Surrogate-model predictions for materials that may not exist:

compound	space group	functional	electron effective mass [mₑ]
MgSeO3·6H2O	R3	ML-r2SCAN+rVV10	2.7
As4 Cd2 Ge1	Pnma, orthorhombic	ML-r2SCAN+rVV10	0.21
lithium orthotellurate	R-3, rhombohedral	ML-DFT-r2SCAN	0.7
layered perovskite potassium tetrafluorozincate	-	ML-DFT-r2SCAN	0.5
Br6 F1 Li4 Mo1	F-43m, cubic	ML-r2SCAN+U	1.9
LiAlV6Rh4O23	F-43m	ML-DFT-r2SCAN	3
Mn3VO8	Cmc21	ML-r2SCAN+U	4
In6 O12 S1 W1	Pbca, orthorhombic	ML-DFT-r2SCAN	0.5
H18C12IN2O9	P2_1, monoclinic	ML-r2SCAN+rVV10	13
potassium hexachloromolybdate(III)	P-31c, trigonal	ML-r2SCAN+U+rVV10	7
CdPtO2(OH)2	C2/c	ML-r2SCAN+rVV10	0.9
Li2Sc2ZrSe6	Pmn21	ML-DFT-r2SCAN	0.9
Ba1 Br1 Mn1 P1	R3m, rhombohedral	ML-r2SCAN+rVV10	1.1
AuGaSiO5	P21/c	ML-HSE06 with spin-orbit coupling where it matters, over all directions	3
lithium hydrogen sulfate	P2_1/c, monoclinic	ML-r2SCAN+rVV10	0.6
Cs12 Rb2 Te7	P-3, trigonal	ML-DFT-r2SCAN	0.3